Note: every value here is a machine-learned estimate of the named method's result; none was calculated or measured. Some random noise has been added.

In estimated HSE06, the pair binding energy associated with Au at a site normally held by Ge directly beside C at a site normally held by Si in SiGe (remark: all defects neutral) is 0.0 eV.
Result for the CuZn(110)/ζ-Fe2N-type Mo2C(111) stack with 5.4 atoms/nm² of H between the layers (remark: this method has passed no lab check, and failed one on pairs that react), estimated r2SCAN+rVV10 level, relaxed work of separation (impurity left on the energetically preferred surface): 2.0 J/m2.
The interface segregation energy (referenced to the dopant inside the semiconductor, negative if the best interface site attracts it) for an extra Fe atom between lattice sites where Pt meets Si(001) (remark: an idealized interface), according to estimated r2SCAN, is -1.46 eV.
Estimated bulk-to-interface transfer energy (dopant energy at the best interface site minus that in the semiconductor) for an interface between W and Si(110) containing one W atom in an interstitial position (remark: an idealized interface) (estimated r2SCAN): -1.7 eV.
For the relaxed film-substrate work of separation of V(110)/X1 oxyorthosilicate-type La2SiO5(-101) with 0.25 ML of Cl between film and substrate (remark: not checked against measurements), estimated r2SCAN yields about 0.31 J/m2.
